Machine-learning estimates for possibly hypothetical materials (not simulated directly)

Calculations on tetragonal Zr4AlSb2 (space group No. 140) with ML-r²SCAN yield a transverse sound velocity of 2.9 km/s.
With ML-r²SCAN, we obtain for ThCr2Si2-type ScCo2Si2 a transverse sound velocity of 4.4 km/s.